Estimated by a model fitted to DFT

At the ML-predicted DFT-HSE06 level, a defect pair of a substitutional In impurity at the Si site and a missing C atom (In_{Si}–v_{C}) in 4H-SiC shows a binding energy (positive if they attract) (between neutral defects) of 3.74 eV.
According to surrogate DFT-HSE06, a defect pair of a substitutional Na impurity at the Hf site and F in an interstitial position (Na_{Hf}–F_{i}) in ferroelectric orthorhombic HfO2 has a binding energy (positive if they attract) (Na_Hf(-1) + F_i(0) → Na_Hf–F_i(-1)) of 1.62 eV.